According to ML-r2SCAN+D3, Se50Ge19Si18As13 glass (remark: a learned potential made the glass) has an estimated energy gap excluding band tails of 1.72 eV.

At the ML-r2SCAN meta-GGA level, the (11-21) facet of hexagonal GaPdTb (space group P-62m) shows an E_vac − EF of 3.71 eV.

At the ML-r2SCAN+rVV10 with HSE06 band edges level, the cubic KMgF3(100)/hexagonal LaBr3(10-10) interface shows a valence-band offset (KMgF3 minus LaBr3) of -1.55 eV.

According to ML-r2SCAN meta-GGA, hexagonal AlZnGeN3 (space group P61) has an ε∞ (r2SCAN) of 5.01.